Machine-learning estimates, not calculations

Crystal & Symmetry & Case & Method & Remark & Result \\
\hline
wurtzite AlN & P63mc & Hf on Al's site next to interstitial K & ML-predicted HSE06 & shallow levels aren't counted & transition level above valence band (+2/+1) 4.15 eV \\
monoclinic hafnium oxide & - & pair made of P replacing Hf and Si replacing Hf & ML-HSE06 & - & binding energy (positive if they attract) (P_Hf(-1) + Si_Hf(-2) → P_Hf–Si_Hf(-3)) 0.48 eV \\
4H-silicon carbide & P6$_3$mc & pair made of S replacing C and S replacing C & estimated HSE06 & - & binding energy (positive if they attract) (S_C(0) + S_C(+1) → S_C–S_C(+1)) 0.33 eV \\
zinc oxide & - & pair made of interstitial N and interstitial N & ML-predicted HSE06 & - & binding energy (positive if they attract) (between neutral defects) 1.82 eV \\
m-zirconia & - & pair made of interstitial Cu and interstitial Li & ML-estimated HSE06 & - & binding energy (positive if they attract) (Fermi level at mid-gap) 0.07 eV \\
diamond (carbon) & - & pair made of a substitutional Sb atom and interstitial Fe & surrogate HSE06 & - & binding energy (positive if they attract) (Fermi level at mid-gap) -0.73 eV \\
α-calcium fluoride & - & pair made of Cd replacing Ca and Nb replacing Ca & estimated HSE06 & - & binding energy (positive if they attract) (Cd_Ca(-2) + Nb_Ca(0) → Cd_Ca–Nb_Ca(-2)) 0.78 eV \\
alpha-quartz SiO2 & P3221 & B on Si's site next to Hf on Si's site & surrogate HSE06 & - & binding energy (positive if they attract) (between neutral defects) 0.52 eV \\